Estimates, from a fitted model

# ML-estimated energy gap [electronvolts]; ML-estimated modulus of compression [gigapascals]; ML-estimated formation enthalpy [eV per atom]; ML-estimated Debye temperature θ_D [K]; ML-estimated thermal conductivity [W/(cm K)]
Sb1.97Bi0.03O3: 3.2 30.9 -1.45 263 0.019
Te0.5SbSe0.5I: 1.4 21.2 -0.23 137 0.0068
Rb0.01Cs1.99ZrCl6 (space group P-3m1): 4.8 12.3 -2.33 152 0.0074
K2ZnSn1.95Ba0.05Se6: 2.0 19.1 -0.84 166 0.0071
Na2CdGe1.9Zr0.1Se6: 2.3 23.2 -0.71 174 0.0077
NCl0.5Br0.5: 3.0 7.9 0.05 128 0.014
HoGd2IO4: 4.5 85 -3.52 276 0.023
Zn0.8Cd0.2P2: 2.0 61 -0.33 379 0.049
Li0.5Ge0.85Sn0.15Pb1.75S4: 2.0 33.4 -0.60 201 0.0062
Si0.36Ge0.64: 1.0 82 -0.04 432 0.58
GdAlS3: 3.0 78 -1.85 325 0.013
NZr0.09H2.91: 5.5 11.9 -0.29 379 0.026
Cu0.9Fe0.1O: 1.6 146 -0.86 368 0.039
B3GaO6: 6.1 106 -2.58 684 0.078
B0.99Al0.01P: 2.2 169 -0.57 950 2.4
Cd0.97Hg0.03Te: 1.3 40.7 -0.49 158 0.029
AsSe2: 1.7 17.0 -0.11 166 0.017
Nd2Ru1.94Hf0.06O7: 0.36 183 -2.46 460 0.032
V1.88P0.12O5: 2.2 77 -2.34 462 0.034
Ce5C1.9Eu0.1Cl9: 2.2 48.3 -2.28 237 0.012
Na6Hg3As4O12: 3.2 41.1 -1.48 251 0.012
CuBi2O6: 1.1 117 -0.83 330 0.063
Cs4CdSb2Cl12: 3.1 17.4 -1.63 163 0.0037
EuBAs2: 0.75 58 -0.65 243 0.062
CeZn3As3: 0.33 67 -0.66 280 0.025
ScGeTe3: 0.71 32.0 -0.75 188 0.015
Cs3Bi1.3Sb0.7Br9: 2.4 13.6 -1.33 125 0.0024
NaGeFe3O7: 2.2 125 -1.82 497 0.044
Cs0.8Rb0.2GaS2: 3.7 23.4 -1.29 187 0.010
C8Li4Br2INO: 3.2 15.6 -0.41 221 0.020
InV2BiO8: 2.4 95 -2.05 340 0.020
LaMg3P3: 1.1 59 -1.06 398 0.034